Os(0001) on Pb-ended PbTiO3(100) (tetragonal perovskite structure) was studied in ML-r2SCAN+rVV10 with HSE06 band edges, where its n-type barrier height equals 1.11 eV.

Within ML-r2SCAN+rVV10 with HSE06 band edges, Cu3Au(111) deposited on NaTaO3(001) (orthorhombic perovskite type) is found to have an n-type barrier height of 0.30 eV.

Within ML-r2SCAN+rVV10 with HSE06 band edges, Pb(111) deposited on LaAlO3(10−10) (rhombohedral perovskite type) is found to have an n-type barrier height of 1.59 eV.

Cu(111) deposited on LiGaO2(100) (β-NaFeO2 type) was studied in ML-r2SCAN+rVV10 with HSE06 band edges, where its n-type barrier height equals 1.95 eV.

Within ML-r2SCAN+rVV10 with HSE06 band edges, Rh(111) deposited on Sr2TiO4(001) (K2NiF4 type) is found to have an n-type barrier height of 1.08 eV.

Sn(100) deposited on KCl(001) (rock salt type) was studied in ML-r2SCAN+rVV10 with HSE06 band edges, where its n-type barrier height equals 3.16 eV.

Within ML-r2SCAN+rVV10 with HSE06 band edges, Pt(111) deposited on Si2N2O(010) (sinoite type) is found to have an n-type barrier height of 4.69 eV.

Within ML-r2SCAN+rVV10 with HSE06 band edges, Ce(001) deposited on Hf-terminated SrHfO3(010) (orthorhombic perovskite type) is found to have an n-type barrier height of 1.14 eV.

AgMg(110) deposited on ZrO2-terminated BaZrO3(001) (cubic perovskite type) was studied in ML-r2SCAN+rVV10 with HSE06 band edges, where its n-type barrier height equals 0.91 eV.

Within ML-r2SCAN+rVV10 with HSE06 band edges, Pt3Sn(111) deposited on Li-terminated LiAlO2(101) (γ-LiAlO2 type) is found to have an n-type barrier height of 3.29 eV.

Al3Sc(111) on Li2O(111) (antifluorite structure) was studied in ML-r2SCAN+rVV10 with HSE06 band edges, where its n-type barrier height equals 4.61 eV.

TiAl(101) deposited on ZnGa2O4(001) (spinel type) was studied in ML-r2SCAN+rVV10 with HSE06 band edges, where its n-type barrier height equals 0.27 eV.

Pd(001) on TiO2(001) (brookite structure) was studied in ML-r2SCAN+rVV10 with HSE06 band edges, where its n-type barrier height equals 1.03 eV.

Within ML-r2SCAN+rVV10 with HSE06 band edges, Fe(110) on Ta3N5(110) (pseudobrookite structure) is found to have an n-type barrier height of 0.33 eV.

Within ML-r2SCAN+rVV10 with HSE06 band edges, Ir(001) deposited on SnO(001) (litharge type) is found to have an n-type barrier height of 0.08 eV.

Within ML-r2SCAN+rVV10 with HSE06 band edges, Zn(0001) deposited on LiYF4(112) (scheelite type) is found to have an n-type barrier height of 3.82 eV.

Within ML-r2SCAN+rVV10 with HSE06 band edges, Ir(111) on CaWO4(112) (scheelite structure) is found to have an n-type barrier height of 1.91 eV.

Within ML-r2SCAN+rVV10 with HSE06 band edges, Os(0001) on LaAlO3(11−20) (rhombohedral perovskite structure) is found to have an n-type barrier height of 1.89 eV.

Within ML-r2SCAN+rVV10 with HSE06 band edges, Au(111) on ZnWO4(010) (wolframite structure) is found to have an n-type barrier height of 1.33 eV.

Cu3Au(111) deposited on YVO4(100) (zircon type) was studied in ML-r2SCAN+rVV10 with HSE06 band edges, where its n-type barrier height equals 0.42 eV.

Ce(111) deposited on Si2N2O(110) (sinoite type) was studied in ML-r2SCAN+rVV10 with HSE06 band edges, where its n-type barrier height equals 3.33 eV.

Ir(001) on Sr-ended SrSnO3(010) (orthorhombic perovskite structure) was studied in ML-r2SCAN+rVV10 with HSE06 band edges, where its n-type barrier height equals 0.65 eV.

Rh(111) deposited on InTaO4(010) (wolframite type) was studied in ML-r2SCAN+rVV10 with HSE06 band edges, where its n-type barrier height equals 2.04 eV.

Ta(110) deposited on Hf-terminated SrHfO3(010) (orthorhombic perovskite type) was studied in ML-r2SCAN+rVV10 with HSE06 band edges, where its n-type barrier height equals 1.84 eV.

Within ML-r2SCAN+rVV10 with HSE06 band edges, K(110) deposited on Sn-terminated SrSnO3(010) (orthorhombic perovskite type) is found to have an n-type barrier height of -0.17 eV.

Within ML-r2SCAN+rVV10 with HSE06 band edges, Ru(0001) deposited on LaInO3(001) (orthorhombic perovskite type) is found to have an n-type barrier height of 1.49 eV.

Co(0001) deposited on V2O5(001) (shcherbinaite type) was studied in ML-r2SCAN+rVV10 with HSE06 band edges, where its n-type barrier height equals 0.46 eV.

Within ML-r2SCAN+rVV10 with HSE06 band edges, Cu3Au(111) on BN(110) (zinc blende structure) is found to have an n-type barrier height of 2.58 eV.

Ir(111) on BP(110) (zinc blende structure) was studied in ML-r2SCAN+rVV10 with HSE06 band edges, where its n-type barrier height equals 1.44 eV.

Fe(110) deposited on Ta2O5(100) (B-type pentoxide type) was studied in ML-r2SCAN+rVV10 with HSE06 band edges, where its n-type barrier height equals 1.04 eV.

Within ML-r2SCAN+rVV10 with HSE06 band edges, Rh(111) deposited on Y2SiO5(001) (X2 oxyorthosilicate type) is found to have an n-type barrier height of 3.71 eV.

Sb(0001) deposited on LaScO3(001) (orthorhombic perovskite type) was studied in ML-r2SCAN+rVV10 with HSE06 band edges, where its n-type barrier height equals 3.31 eV.